Values estimated by a neural network (not first-principles results)

With ML-DFT (r2SCAN), we obtain for GdBiO2Te (space group I4mm) a sub-gap reflectivity R of 0.25. With ML-DFT (r2SCAN), we obtain for MgBeSi2As4 (space group I-4) a sub-gap reflectivity R of 0.26.